A fitted model's guesses for real and hypothetical materials (not simulated directly):

Task: estimate the ML-r2SCAN result for triclinic SrBi6V4O20(001) surface [P-1].
Answer: ionization potential 6.20 eV